Within ML-r2SCAN+rVV10, an InNa$_{3}$Te$_{2}$(21$\bar{1}$) slab (space group P2$_{1}$/c) is found to have an ionization potential of 4.0 eV.
Within ML-r2SCAN+rVV10, the (010) facet of sodium pertechnetate (NaTcO$_{4}$) (space group Pbcn) is found to have an ionization potential of 8.1 eV.